# Approximate values from a learned model for known or invented materials

compound	method	remark	metal gate effective work function [eV]
NiSr on amorphous HfO2 with 2 O/nm² between them	ML-r²SCAN	a learned potential made the glass; this method failed a lab check	3.37
crystalline Zr3TaC4/amorphous Al2O3	ML-r²SCAN	a learned potential made the glass; this method failed a lab check	4.02
largely disordered NiRe/amorphous HfSiO4, interfacial oxygen 7 nm⁻²	ML-r²SCAN	a learned potential made the glass; this method failed a lab check	5.53
Co3Pb/amorphous SiO2	ML-r²SCAN	a learned potential made the glass; this method failed a lab check	4.11
crystalline Nb3TaC4/amorphous HfO2	ML-r²SCAN	a learned potential made the glass; this method failed a lab check	4.05
Zr/amorphous Al2O3, interfacial oxygen 4.5 nm⁻²	ML-r²SCAN	a learned potential made the glass; this method failed a lab check	3.64
Al3Co/amorphous HfSiO4, interfacial oxygen 4.5 nm⁻²	ML-r²SCAN	a learned potential made the glass; this method failed a lab check	3.99
crystalline SiTiC2/amorphous HfO2, interfacial oxygen 4.5 nm⁻²	ML-r²SCAN	a learned potential made the glass; this method failed a lab check	3.73
crystalline MoNb on amorphous Al2O3 with 4.5 O/nm² between them	ML-r²SCAN	a learned potential made the glass; this method failed a lab check	4.35
largely disordered PbTa/amorphous HfO2	ML-r²SCAN	a learned potential made the glass; this method failed a lab check	4.01
NbW/amorphous HfSiO4, interfacial oxygen 2 nm⁻²	ML-r²SCAN	a learned potential made the glass; this method failed a lab check	4.25
largely disordered LuPt/amorphous SiO2	ML-r²SCAN	a learned potential made the glass; this method failed a lab check	3.40
crystalline Ta3YN4/amorphous Al2O3, interfacial oxygen 7 nm⁻²	ML-r²SCAN	a learned potential made the glass; this method failed a lab check	4.63
crystalline Cr/amorphous HfSiO4, interfacial oxygen 7 nm⁻²	ML-r²SCAN	a learned potential made the glass; this method failed a lab check	5.02
LaTa/amorphous ZrO2	ML-r²SCAN	a learned potential made the glass; this method failed a lab check	3.57
Ni3Mo/amorphous ZrO2, interfacial oxygen 7 nm⁻²	ML-r²SCAN	a learned potential made the glass; this method failed a lab check	4.97
Ti3Mg/amorphous HfO2, interfacial oxygen 2 nm⁻²	ML-r²SCAN	a learned potential made the glass; this method failed a lab check	3.48
largely disordered La3Hf/amorphous SiO2	ML-r²SCAN	a learned potential made the glass; this method failed a lab check	3.06
MgPt/amorphous Al2O3	ML-r²SCAN	a learned potential made the glass; this method failed a lab check	3.81
Mo3Sc/amorphous SiO2	ML-r²SCAN	a learned potential made the glass; this method failed a lab check	3.54
crystalline BeN on amorphous ZrO2	ML-r²SCAN	a learned potential made the glass; this method failed a lab check	3.84
MoLa/amorphous Al2O3	ML-r²SCAN	a learned potential made the glass; this method failed a lab check	3.36
crystalline Ir3Ni/amorphous HfO2	ML-r²SCAN	a learned potential made the glass; this method failed a lab check	4.95
GaPt/amorphous ZrO2	ML-r²SCAN	a learned potential made the glass; this method failed a lab check	4.20
Al3Ca/amorphous HfO2, interfacial oxygen 7 nm⁻²	ML-r²SCAN	a learned potential made the glass; this method failed a lab check	3.33
PtSi on amorphous ZrO2	ML-r²SCAN	a learned potential made the glass; this method failed a lab check	4.19
SbTa on amorphous HfO2 with 4.5 O/nm² between them	ML-r²SCAN	a learned potential made the glass; this method failed a lab check	4.63
largely disordered Cu3Au/amorphous SiO2	ML-r²SCAN	a learned potential made the glass; this method failed a lab check	4.38
Fe3Ir/amorphous Al2O3	ML-r²SCAN	a learned potential made the glass; this method failed a lab check	4.57
crystalline TaAlC2/amorphous Al2O3, interfacial oxygen 2 nm⁻²	ML-r²SCAN	a learned potential made the glass; this method failed a lab check	3.77
Co3Ga/amorphous ZrO2	ML-r²SCAN	a learned potential made the glass; this method failed a lab check	4.23
Ti3Zr/amorphous HfO2, interfacial oxygen 7 nm⁻²	ML-r²SCAN	a learned potential made the glass; this method failed a lab check	3.57